Surrogate-model predictions

Within estimated HSE06, the Oᵢ–Sn(Al) center in α-aluminum oxide (R3̄c, #167) is found to have an association energy (n-type limit, EF = Ec, positive means attraction) of 0.12 eV.
Within surrogate HSE06, the Ta(Zr)–Nb(Zr) center in monoclinic zirconium dioxide (P2₁/c, #14) is found to have an association energy (neutral defects, positive means attraction) of 0.39 eV.
The Niᵢ–Si(Sn) center in rutile stannic oxide (P4₂/mnm, #136) was studied in estimated HSE06, where its association energy ((Si(Sn)–Niᵢ)⁺ formed from Si(Sn)⁰ + Niᵢ⁺, positive means attraction) equals 0.66 eV.
The Niᵢ–Be(Si) center in 3C-silicon carbide (F4̄3m, #216) was studied in ML-HSE06, where its association energy (neutral defects, positive means attraction) equals 2.92 eV.